Surrogate-model predictions

formula & method & remark & ideal work of separation [J m⁻²] \\
\hline
NbBO$_4$(110)/B$_6$O(10$\bar{1}$1) junction & ML-estimated r2SCAN+rVV10 & - & 3.33 \\
CaI$_2$(0001)/Mg$_3$Nb$_6$O$_{11}$(0001) junction & ML-estimated r2SCAN+rVV10 & - & 0.4 \\
MnP-type PtSi(111) with an Os(0001) overlayer & ML-estimated r2SCAN+rVV10 & this method has passed no lab check, and failed one on pairs that react & 3.75 \\
LaNi$_2$(111)/CdCl$_2$(0001) junction & ML-estimated r2SCAN+rVV10 & this method failed a lab check: work of separation & 0.69 \\
Pnma NiSi(001) on P42/nmc HgI2(001) & ML-estimated r2SCAN+rVV10 & this method failed a lab check: work of separation & 0.6 \\
SrBi$_2$Ta$_2$O$_9$(100)/ThOSe(001) junction & ML-estimated r2SCAN+rVV10 & - & 0.91 \\
Nb$_5$Si$_3$(101)/PdCu$_3$(110) junction & ML-estimated r2SCAN+rVV10 & - & 3.87 \\
NdMg$_2$(100)/Ba$_3$SnO(100) junction & ML-estimated r2SCAN+rVV10 & - & 1.32 \\
TaNi$_2$(001)/HgIn(10$\bar{1}$4) junction & ML-estimated r2SCAN+rVV10 & - & 2.94 \\
LaZn$_5$(10$\bar{1}$0)/cubic SrZrO$_3$(100) junction & ML-estimated r2SCAN+rVV10 & this method failed a lab check: work of separation & 1.75 \\
LuNbO$_4$(110)/Ag$_3$PS$_4$(100) junction & ML-estimated r2SCAN+rVV10 & - & 0.66 \\
MgB-ended aluminium diboride-type MgB$_2$(10$\bar{1}$4) with an Ir(111) overlayer & ML-estimated r2SCAN+rVV10 & this method has passed no lab check, and failed one on pairs that react & 3.6 \\
Pd(111)/CuGaS$_2$(103) junction & ML-estimated r2SCAN+rVV10 & this method failed a lab check: work of separation & 2.16 \\
Ta$_2$C(10$\bar{1}$0)/YP(100) junction & ML-estimated r2SCAN+rVV10 & - & 2.87 \\
P4/mmm FePt(101) on P4/mbm Hf3Si2(100) & ML-estimated r2SCAN+rVV10 & - & 3.74 \\
Mg(10$\bar{1}$0)/rhombohedral Ga$_2$O$_3$(10$\bar{1}$1) junction & ML-estimated r2SCAN+rVV10 & this method failed a lab check: work of separation & 2.43 \\
Ni$_3$Ge(111)/TiGe$_2$(001) junction & ML-estimated r2SCAN+rVV10 & - & 3.9 \\
MoN(11$\bar{2}$0)/Hf$_2$Te(100) junction & ML-estimated r2SCAN+rVV10 & - & 2.65 \\
sinoite-type Si$_2$N$_2$O(010) with a Sc(0001) overlayer & ML-estimated r2SCAN+rVV10 & this method failed its lab check & 3.27 \\
NiS(11$\bar{2}$0)/TaB$_2$(0001) junction & ML-estimated r2SCAN+rVV10 & - & 3.86 \\
TaN(10$\bar{1}$1) [P$\bar{6}$m2]/AuSn(10$\bar{1}$0) junction & ML-estimated r2SCAN+rVV10 & - & 2.87 \\
Ag$_3$Sn(100)/Ti(0001) junction & ML-estimated r2SCAN+rVV10 & - & 3.16 \\
ZrIr$_3$(100)/TiSi$_2$(111) [Fddd] junction & ML-estimated r2SCAN+rVV10 & - & 5.15 \\
NbSb$_2$(10$\bar{1}$)/Mo$_3$Ga(111) junction & ML-estimated r2SCAN+rVV10 & - & 2.52 \\